Predictions of a model fitted to DFT for possibly hypothetical materials (not simulated directly)

According to ML-DFT-r2SCAN, the (001) surface of LiUO3F [Pnma] has an E_surf of 0.39 J/m2. According to ML-DFT-r2SCAN, the (111) surface of K5Al3F14 [P4/mnc] has an E_surf of 0.45 J/m2.